Within ML-DFT-r2SCAN, a solid solution of potassium in rhodium at a temperature of 500 K is found to have a free energy of segregation to grain boundaries of -1.75 eV.
Within ML-DFT-r2SCAN, the (10-11) Mg$_3$C surface in P6$_3$22 is found to have a work function of 3.37 eV.
Within ML-r²SCAN+rVV10, amorphous B58P17La14Li11 oxide (remark: a learned potential made the glass) is found to have a Young's modulus of 52.8 GPa.
melt-quenched amorphous SnO$_2$-In$_2$O$_3$-WO$_3$ (23.1 mol% WO$_3$ and 15.6 mol% In$_2$O$_3$, balance SnO$_2$) was studied in ML-DFT-r2SCAN (remark: a learned potential made the glass), where its static dielectric constant equals 14.9.
amorphous Ga68Y20Sc12 oxynitride with 23% N was studied in ML-DFT-r2SCAN (remark: a learned potential made the glass), where its estimated gap with tail states equals 2.81 eV.
bcc Cr(100)/orthorhombic Cu$_3$Sn(100) was studied in ML-r²SCAN+rVV10 (remark: this method failed a lab check), where its work of separation equals 2.65 J/m².
Os3Ir4 in P63/m was studied in ML-DFT-r2SCAN, where its estimated band gap equals 0.00 eV.
crystalline Zr$_3$PtC$_4$ on amorphous HfO$_2$ was studied in ML-DFT-r2SCAN (remark: a learned potential made the glass), where its unrelaxed work of separation equals 1.98 J/m².
Within ML-r²SCAN, quasi-harmonic to first order, BaCu$_3$Ti$_4$O$_{12}$ in Im-3 is found to have a mean linear thermal expansion at 300 K by r2SCAN of 10.8 10⁻⁶/K.
Y3MnS6 in Cmc21 was studied in ML-DFT-r2SCAN, where its shear modulus equals 25.4 GPa.
Within ML-r²SCAN+rVV10, hexagonal MnTe(0001)/face-centered cubic Au(110) (remark: this method failed a lab check) is found to have a work of separation of 1.45 J/m².
V2AuGe3 in R-3m was studied in ML-DFT-r2SCAN, where its bulk modulus equals 114 GPa.